Machine-learning estimates, not calculations

Within surrogate r²SCAN+rVV10, tetragonal Ba2ZnN2 (001)/rhombohedral LiRhO2 (10-14) is found to have a work of interfacial separation of 1.38 J/m².
Within surrogate r²SCAN+rVV10, TiSi2 (010) (Fddd)/hexagonal Ho (0001) is found to have a work of interfacial separation of 3.11 J/m².
body-centered tetragonal In (110)/fcc Pt (110) was studied in surrogate r²SCAN+rVV10, where its work of interfacial separation equals 3.83 J/m².
hexagonal NbSi2 (10-10)/ε-GaSe (0001) was studied in surrogate r²SCAN+rVV10 (remark: this method failed a lab check: work of separation), where its work of interfacial separation equals 0.74 J/m².
hexagonal Ti2AlC (0001)/rhombohedral KLaTe2 (11-20) was studied in surrogate r²SCAN+rVV10 (remark: this method failed a lab check: work of separation), where its work of interfacial separation equals 1.46 J/m².
Within surrogate r²SCAN+rVV10, P63/mmc Ti(10-10) on C2/m Ga4GeO8(001) (remark: this method failed a lab check: work of separation) is found to have a work of interfacial separation of 4.09 J/m².
α-Ti2Se (100)/cubic ScPt (110) was studied in surrogate r²SCAN+rVV10, where its work of interfacial separation equals 2.56 J/m².
tetragonal CuMnAs (001)/bcc Nb (100) was studied in surrogate r²SCAN+rVV10, where its work of interfacial separation equals 3.63 J/m².
hexagonal Nb2AlC (0001)/rhombohedral LaCuO2 (11-20) was studied in surrogate r²SCAN+rVV10 (remark: this method failed a lab check: work of separation), where its work of interfacial separation equals 1.81 J/m².
Within surrogate r²SCAN+rVV10, delafossite PtCoO2 (0001)/chalcopyrite CuBS2 (110) (remark: this method failed a lab check: work of separation) is found to have a work of interfacial separation of 3.04 J/m².
hexagonal Co (10-10)/hexagonal Ni3N (11-21) was studied in surrogate r²SCAN+rVV10, where its work of interfacial separation equals 3.86 J/m².
hexagonal Zr5Si3 (0001)/rhombohedral NaLuS2 (0001) was studied in surrogate r²SCAN+rVV10 (remark: this method failed a lab check: work of separation), where its work of interfacial separation equals 1.34 J/m².
Within surrogate r²SCAN+rVV10, rhombohedral NaRhO2 (10-14)/orthorhombic AlO2H (100) is found to have a work of interfacial separation of 0.78 J/m².
Within surrogate r²SCAN+rVV10, hexagonal Tc (10-11)/face-centered cubic Ag (111) is found to have a work of interfacial separation of 3.13 J/m².
Within surrogate r²SCAN+rVV10, V (110)/Ta-ended TaN (0001) (tungsten carbide type) (remark: this method has passed no lab check, and failed one on pairs that react) is found to have a work of separation (WoS) of 5.71 J/m².
Within surrogate r²SCAN+rVV10, fcc Pd (100)/tetragonal TaO2 (110) is found to have a work of interfacial separation of 2.1 J/m².
Within surrogate r²SCAN+rVV10, Os(0001) on AlN(10−10) (wurtzite structure) (remark: this method failed its lab check) is found to have a work of separation (WoS) of 2.95 J/m².
tetragonal Ir3Si (001)/tetragonal CoSn2 (101) was studied in surrogate r²SCAN+rVV10, where its work of interfacial separation equals 3.48 J/m².
cubic MgAl2O4 (110)/cubic BaZrO3 (110) was studied in surrogate r²SCAN+rVV10, where its work of interfacial separation equals 2.8 J/m².
Within surrogate r²SCAN+rVV10, MoSi2-type TaNi2 (110)/CsCl-type LiTl (110) is found to have a work of interfacial separation of 2.21 J/m².
Within surrogate r²SCAN+rVV10, cubic V3Si (100)/cubic CoSi2 (111) is found to have a work of interfacial separation of 4.02 J/m².
Within surrogate r²SCAN+rVV10, Mn5Si3-type Y5Si3 (10-10)/L10 NbIr (101) is found to have a work of interfacial separation of 3.42 J/m².
Within surrogate r²SCAN+rVV10, Cd(0001) on GaPO4(01−12) (berlinite structure) (remark: this method failed a lab check: a work of adhesion's change between two substrates) is found to have a work of separation (WoS) of 0.32 J/m².
Within surrogate r²SCAN+rVV10, P4/mmm FePd(101) on Fd-3m LaRu2(100) is found to have a work of interfacial separation of 3.12 J/m².
Within surrogate r²SCAN+rVV10, cubic Ba2MgWO6 (100)/PbFCl-type NdSF (001) is found to have a work of interfacial separation of 1.16 J/m².
Within surrogate r²SCAN+rVV10, P63/mmc Ti2GaC(10-10) on Fd-3m HfMo2(110) is found to have a work of interfacial separation of 3.48 J/m².
Within surrogate r²SCAN+rVV10, tetragonal WSi2 (110)/orthorhombic ScSi (010) is found to have a work of interfacial separation of 2.95 J/m².
RuAl (110)/anti-CdI2-type Ta2C (01−11) was studied in surrogate r²SCAN+rVV10 (remark: this method has passed no lab check, and failed one on pairs that react), where its work of separation (WoS) equals 4.34 J/m².
P63/mmc Ta2GaC(0001) on P63/mmc WSe2(0001) was studied in surrogate r²SCAN+rVV10 (remark: this method failed a lab check: work of separation), where its work of interfacial separation equals 1.19 J/m².
cubic Mg2Ge (111)/cubic CaTe (100) was studied in surrogate r²SCAN+rVV10, where its work of interfacial separation equals 0.46 J/m².
K (110)/tugarinovite-type MoO2 (010) was studied in surrogate r²SCAN+rVV10 (remark: this method has passed no lab check, and failed one on pairs that react), where its work of separation (WoS) equals 1.4 J/m².
Within surrogate r²SCAN+rVV10, orthorhombic BaNb2O6 (001)/TiO2 (100) (P4_2/mnm) is found to have a work of interfacial separation of 0.68 J/m².